Machine-learning estimates, not calculations

ML-estimated HSE06 hybrid DFT run on monoclinic hafnium(IV) oxide (space group P2_1/c, no. 14), Cu_i–Ni_i pair finished: pairing energy (Cu_i[1+] + Ni_i[0] ⇌ (Cu_i-Ni_i)[1+], positive if bound) = 0.43 eV